BiInTa2O8 in P-1 by ML-r2SCAN+rVV10 -> G 73 GPa
MgSb2Se4 in Pnma, neutral Se vacancy, Se-rich by ML-r2SCAN+rVV10 -> E_form 1.81 eV
thallium(10-10) contact to single-layer tin monosulfide by ML-r2SCAN+rVV10 -> unrelaxed work of separation W_sep 0.45 J m⁻²
Sr2Al2Se5 in P6/m, Al vacancy by ML-r2SCAN+rVV10 with HSE06 band edges (remark: further charges may be stable) -> (0/−1) acceptor level above the valence band 0.90 eV